ML-r2SCAN+rVV10 and r2SCAN gives NaBaPoF (space group P4/nmm) an electron polaron mass of 0.400 m_e.
ML-r²SCAN gives Ta2SbO7 (space group I213) an electron polaron mass of 4.2 m_e.
ML-r²SCAN gives Cd4Se3O (space group R3m) an electron polaron mass of 0.091 m_e.
ML-r²SCAN gives Ga2Ra3O6 (space group I4/mmm) an electron polaron mass of 0.42 m_e.